Surrogate-model predictions

According to ML-predicted HSE06, the nearest-neighbour configuration of Sn substituting for Ga and a single Al atom replacing Ga in zinc-blende GaAs has a binding energy (positive if they attract) (Fermi level at the conduction band's bottom) of -0.01 eV.

According to estimated HSE06, the B_Sn-Be_Sn pair in litharge-type SnO (remark: shallow levels aren't counted) has a +1/0 charge-state transition energy above the VBM of 0.32 eV.

According to ML-predicted HSE06, a nearest-neighbor pair of S substituting for Si and Cl replacing a Si atom in 4H-SiC has a binding energy for Cl_Si(+1) + S_Si(+2) → Cl_Si–S_Si(+3) of 0.02 eV.

According to ML-estimated r2SCAN, interstitially diffusing Ge carrying total charge 0 in BN (zinc-blende) has a migration enthalpy of 1.88 eV.

According to surrogate HSE06, a nearest-neighbor pair of Sn substituting for Hf and an I atom occupying an O site in monoclinic HfO2 (P21/c) (remark: shallow levels aren't counted) has a ε(+1/-1) above the valence band maximum of 4.22 eV.

At the ML-HSE06 level, the 1NN complex of an interstitial Mn atom with H at an interstitial site in diamond cubic Si shows a binding energy with the Fermi level at the conduction band's bottom of 1.72 eV.

At the ML-HSE06 level, the Li interstitial immediately neighbouring S at a site normally held by O in rutile GeO2 shows a neutral-state association energy of 0.12 eV.

According to ML-predicted HSE06, interstitial oxygen beside a Ga_Al substitution in wurtzite AlN (P63mc) has a E_B (neutral) of -0.04 eV.

At the ML-estimated HSE06 level, Ga on P's site next to S on P's site in zinc-blende InP shows a neutral-state association energy of 0.93 eV.

According to ML-estimated HSE06, Ta on the Si sublattice paired with a single Li atom replacing Si at nearest-neighbour distance in beta-Si3N4 has a binding energy of the pair in charge state -1 of 1.74 eV.

At the ML-estimated HSE06 level, a complex of platinum substituting for germanium and a nickel interstitial in SiGe, ordered as zinc blende (the real alloy is random) (remark: shallow levels aren't counted) shows a transition level for -1/-2 relative to the VBM of 1.09 eV.

At the surrogate r2SCAN level, In_Mo–V_Mo pair in Mo (Im-3m) (bcc) shows a migration enthalpy of 1.69 eV.

At the ML-predicted HSE06 level, the V_Sn-Li_i pair in rutile SnO2 shows a pair binding energy at total charge -3 of 3.73 eV.

According to ML-HSE06, B on Si's site next to Nb on Si's site in alpha-quartz SiO2 (P3221) (remark: shallow levels aren't counted) has an energy of the 0/-1 transition below the conduction band bottom of 2.17 eV.

At the ML-HSE06 level, a single Ga vacancy as a nearest neighbour of Ga substituting for O in β-Ga2O3 (remark: shallow levels aren't counted) shows a 0/-2 level relative to the VBM of 3.61 eV.

At the ML-predicted r2SCAN level, interstitial Ru in the +3 charge state in GaN (P63mc) (wurtzite) shows a long-range migration barrier of 2.16 eV.

At the ML-estimated HSE06 level, a complex of a nitrogen atom occupying an oxygen site and a zirconium atom occupying a strontium site in tetragonal SrTiO3 (remark: shallow levels aren't counted) shows a transition level for +5/+4 relative to the VBM of 1.49 eV.

At the estimated HSE06 level, Te at a site normally held by O and Al at a site normally held by In on neighbouring sites in bixbyite In2O3 (remark: shallow levels aren't counted) shows an energy of the +4/+2 transition above the valence band top of 0.92 eV.

At the ML-estimated HSE06 level, a Sn atom occupying a Zr site paired with a Be interstitial in baddeleyite (ZrO2) (remark: shallow levels aren't counted) shows a 0/-2 thermodynamic level below the CBM of 0.4 eV.

At the ML-predicted HSE06 level, Lu at a site normally held by Al directly beside N on the O sublattice in θ-Al2O3 shows an equilibrium binding energy at mid-gap of -0.14 eV.

At the surrogate r2SCAN level, As_O with a neighbouring V_O [+1] in anatase TiO2 shows a rate-limiting migration barrier of 2.29 eV.

At the surrogate HSE06 level, the Ga_As-N_As pair in zinc-blende AlAs (F-43m) shows a pair binding energy at total charge 0 of 0.36 eV.

According to ML-HSE06, the Na interstitial carrying total charge +1 in rock-salt MgO has a migration enthalpy of 1.07 eV.

At the ML-estimated HSE06 level, Ga on the Be sublattice in the first coordination shell of the O vacancy in alpha-BeO (remark: shallow levels aren't counted) shows a transition level above valence band (-1/-2) of 8.01 eV.